Estimated by a model fitted to DFT

Pnma LaYO3(100) deposited on P2_1/m TiS3(001) / estimated r²SCAN+rVV10 / work of separation W_sep: 0.6 J/m2
Cmcm CaAg(111) deposited on Cmc2_1 MoP2(111) / estimated r²SCAN+rVV10 / work of separation W_sep: 2.1 J/m2
Im-3m Na(110) deposited on Pnma SrY2O4(101) / estimated r²SCAN+rVV10 (remark: this method failed a lab check: work of separation) / work of separation W_sep: 0.7 J/m2
R-3m SrCN2(01-12) deposited on R-3c LaAlO3(10-14) / estimated r²SCAN+rVV10 / work of separation W_sep: 1.3 J/m2
Im-3m Fe(111) deposited on P6_3/mmc NbSe2(0001) / estimated r²SCAN+rVV10 / work of separation W_sep: 1.7 J/m2
Pnma PtSi(100) deposited on Fm-3m CaSe(100) / estimated r²SCAN+rVV10 (remark: this method failed a lab check: work of separation) / work of separation W_sep: 0.9 J/m2
F-43m GaAs(110) deposited on P6_3/mmc AgCoO2(10-10) / estimated r²SCAN+rVV10 / work of separation W_sep: 1 J/m2
Pm-3m BaNbO3(110) deposited on Pm-3m NbIr3(110) / estimated r²SCAN+rVV10 / work of separation W_sep: 2.9 J/m2
Pm-3m YbPd(110) deposited on C2/m MgV2O6(001) / estimated r²SCAN+rVV10 (remark: this method failed a lab check: work of separation) / work of separation W_sep: 2 J/m2
Cmcm HfGe2(010) deposited on P-6m2 LiPd(10-10) / estimated r²SCAN+rVV10 / work of separation W_sep: 2.9 J/m2
Cmmm Ta5B6(010) on P4/mmm K2PtCl4(001) / estimated r²SCAN+rVV10 (remark: this method failed a lab check: work of separation) / work of separation W_sep: 0.3 J/m2
P21/m Ir4Si5(001) on P-6m2 NbN(10-11) / estimated r²SCAN+rVV10 / work of separation W_sep: 3.5 J/m2
R-3m KHoS2(0001) deposited on I4/mmm Ba2ZnN2(101) / estimated r²SCAN+rVV10 / work of separation W_sep: 1.1 J/m2
Pnma SrTa2O6(100) deposited on R-3c LaAlO3(10-14) / estimated r²SCAN+rVV10 / work of separation W_sep: 3.3 J/m2
Im-3m Fe(110) deposited on P6/mmm YSi2(11-20) / estimated r²SCAN+rVV10 / work of separation W_sep: 3.1 J/m2
LiGaO2(100)–CuZn(110) interface / estimated r²SCAN+rVV10 (remark: this method failed a lab check: a work of adhesion's change between two substrates) / work of separation W_sep: 1.6 J/m2
Pm-3m TiRu(110) deposited on Ibam Ba2ZnBi2(011) / estimated r²SCAN+rVV10 (remark: this method failed a lab check: work of separation) / work of separation W_sep: 2 J/m2
Fm-3m Rh(111) deposited on I4_1/amd ZrSiO4(110) / estimated r²SCAN+rVV10 (remark: this method failed a lab check: work of separation) / work of separation W_sep: 1.1 J/m2
baddeleyite-structured HfO2(111)–Al(001) interface / estimated r²SCAN+rVV10 (remark: this method failed a lab check: a work of adhesion's change between two substrates) / work of separation W_sep: 1 J/m2
Im-3m Ta(110) deposited on P6_3/mmc SrAgP(10-10) / estimated r²SCAN+rVV10 (remark: this method failed a lab check: work of separation) / work of separation W_sep: 2.3 J/m2
I4/mcm CoSn2(101) deposited on P6_3/mcm Ta5N6(10-10) / estimated r²SCAN+rVV10 / work of separation W_sep: 2.6 J/m2
Pm-3m YbHg(110) deposited on C2/c LiTa3O8(110) / estimated r²SCAN+rVV10 (remark: this method failed a lab check: work of separation) / work of separation W_sep: 1.8 J/m2
Cmcm HfSi2(001) deposited on Fdd2 Sr3As4(010) / estimated r²SCAN+rVV10 (remark: this method failed a lab check: work of separation) / work of separation W_sep: 1.2 J/m2
I4/mcm Ta2B(101) deposited on Fm-3m CaS(100) / estimated r²SCAN+rVV10 (remark: this method failed a lab check: work of separation) / work of separation W_sep: 1.3 J/m2